Neural-network predictions (not calculations).

We ran ML-DFT-HSE06 on the (10-11) surface of NiGeO3 (R-3c) (from the bulk band edges) and found that its ionization potential is 7.97 eV. When Ba3B8As3P3O6(11-21) surface (P-3) (from the bulk band edges) is calculated with ML-DFT-r2SCAN, the ionization potential is 4.60 eV. When MgSe(110) surface (F-43m) (from the bulk band edges) is calculated with ML-DFT-HSE06, the ionization potential is 6.89 eV. When Cs2AgAuH6(10-10) surface (P-3) (from the bulk band edges) is calculated with ML-DFT-r2SCAN, the ionization potential is 4.08 eV. When the (013) surface of SbCrO3 (Pnma) (from the bulk band edges) is calculated with ML-DFT-r2SCAN, the ionization potential is 5.07 eV. We ran ML-DFT-r2SCAN on TlSbO2(010) surface (C2/c) (from the bulk band edges) and found that its ionization potential is 4.69 eV. When the (011) surface of Ba3Fe2Ti4O14 (P21/m) (from the bulk band edges) is calculated with ML-DFT-HSE06, the ionization potential is 6.36 eV. We ran ML-DFT-HSE06 on the (01-12) surface of TiGeF8 (R-3) (from the bulk band edges) and found that its ionization potential is 12.06 eV. When the (010) surface of CuBeF4 (C2/c) (from the bulk band edges) is calculated with ML-DFT-HSE06, the ionization potential is 10.24 eV. When NaFe(SeO4)F·2H2O(100) surface (P2_1/m) (from the bulk band edges) is calculated with ML-DFT-HSE06, the ionization potential is 5.50 eV. When NaLi6TaO6(0001) surface (R-3m) (from the bulk band edges) is calculated with ML-DFT-r2SCAN, the ionization potential is 3.43 eV. We ran ML-r²SCAN+U on CaMnZr2O6(0001) surface (R3) (from the bulk band edges) and found that its ionization potential is 4.32 eV. When beta-Mg2Si(331) surface (from the bulk band edges) is calculated with ML-DFT-r2SCAN, the ionization potential is 3.79 eV. We ran ML-DFT-r2SCAN on Cs2Sn2Se3(110) surface (P2_13) (from the bulk band edges) and found that its ionization potential is 4.00 eV. When PdCr6S8(01-12) surface (R-3) (from the bulk band edges) is calculated with ML-DFT-r2SCAN, the ionization potential is 5.60 eV. When MgGeSi3O9(11-20) surface (P-6c2) (from the bulk band edges) is calculated with ML-DFT-HSE06, the ionization potential is 9.99 eV.